# Machine-learning estimates for possibly hypothetical materials

Ce4In7NiPd8 in Imm2 by ML-r2SCAN => predicted band gap 0.00 eV
P63/mmc MnTe(0001) on Ibam Ba2ZnBi2(010) by ML-r2SCAN+rVV10 with HSE06 band edges => valence offset (film less substrate) -1.00 eV